fcc Th (100)/tetragonal Mo5Si3 (110) interface by ML-r2SCAN+rVV10 (remark: this method failed a lab check) -> work of separation 3.50 J m-2
monoclinic Al2O3 (100)/rhombohedral AgScO2 (01-12) interface by ML-r2SCAN+rVV10 (remark: this method failed a lab check) -> work of separation 1.00 J m-2
α2-Ti3Al (20-21)/cubic LuMg (100) interface by ML-r2SCAN+rVV10 (remark: this method failed a lab check) -> work of separation 2.74 J m-2
hexagonal WN (0001)/cubic ZnS (110) interface by ML-r2SCAN+rVV10 (remark: this method failed a lab check) -> work of separation 2.52 J m-2
tetragonal ZrO2 (100)/rhombohedral Ge4As2Te7 (0001) interface by ML-r2SCAN+rVV10 (remark: this method failed a lab check) -> work of separation 0.46 J m-2
hexagonal AuSn (10-11)/rhombohedral La2GeI2 (0001) interface by ML-r2SCAN+rVV10 (remark: this method failed a lab check) -> work of separation 0.38 J m-2
hexagonal Hf (10-11)/orthorhombic CaAg (001) interface by ML-r2SCAN+rVV10 (remark: this method failed a lab check) -> work of separation 2.31 J m-2
cubic RbF (100)/orthorhombic ScAlN2 (010) [wurtzite (10-10)] interface, fit 2 by ML-r2SCAN+rVV10 (remark: this method failed a lab check) -> work of separation 0.92 J m-2
hexagonal Be (0001)/cubic Rb2Se (111) interface by ML-r2SCAN+rVV10 (remark: this method failed a lab check) -> work of separation 0.36 J m-2
tetragonal InGaAs2 (112) [zincblende (110)]/hexagonal WC (10-10) interface, fit 4 by ML-r2SCAN+rVV10 (remark: this method failed a lab check) -> work of separation 1.73 J m-2
P-3m1 PtSe2(0001) on Pnma PtSi(011) by ML-r2SCAN+rVV10 (remark: this method failed a lab check) -> work of separation 0.83 J m-2
rutile RuO2 (100)/hcp Lu (0001) interface by ML-r2SCAN+rVV10 (remark: this method failed a lab check) -> work of separation 6.63 J m-2
Pm-3m PdCu3(100) on P213 ZrOS(100) by ML-r2SCAN+rVV10 (remark: this method failed a lab check) -> work of separation 1.92 J m-2
C2/c Ta2O5(100) on I41/amd Mo2N(100) by ML-r2SCAN+rVV10 (remark: this method failed a lab check) -> work of separation 2.46 J m-2
trigonal SiTe2 (01-11)/cubic ErNiSb (110) interface by ML-r2SCAN+rVV10 (remark: this method failed a lab check) -> work of separation 1.48 J m-2
PbFCl-type BaHBr (001)/tetragonal HgCdTe2 (100) [zincblende (110)] interface by ML-r2SCAN+rVV10 (remark: this method failed a lab check) -> work of separation 0.21 J m-2
cubic NaBr (100)/tetragonal SnO2 (101) interface, fit 3 by ML-r2SCAN+rVV10 (remark: this method failed a lab check) -> work of separation 0.62 J m-2
Pnma PrScO3(100) on P63/mmc WSe2(0001) by ML-r2SCAN+rVV10 (remark: this method failed a lab check) -> work of separation 0.40 J m-2
F-43m BeS(110) on Pnnm FeP2(010) by ML-r2SCAN+rVV10 (remark: this method failed a lab check) -> work of separation 0.49 J m-2
rhombohedral NaHoS2 (10-14)/cubic CaO (100) interface, fit 2 by ML-r2SCAN+rVV10 (remark: this method failed a lab check) -> work of separation 0.65 J m-2
tetragonal TiAl (110)/zinc-blende ZnTe (100) interface, fit 2 by ML-r2SCAN+rVV10 (remark: this method failed a lab check) -> work of separation 1.44 J m-2
CsCl-type LiTl (111)/fcc Cu (111) interface, fit 3 by ML-r2SCAN+rVV10 (remark: this method failed a lab check) -> work of separation 1.91 J m-2
fcc Th (100)/trigonal Se (10-10) interface, fit 2 by ML-r2SCAN+rVV10 (remark: this method failed a lab check) -> work of separation 4.12 J m-2
orthorhombic CaZrO3 (010)/zinc-blende BeTe (110) interface by ML-r2SCAN+rVV10 (remark: this method failed a lab check) -> work of separation 1.02 J m-2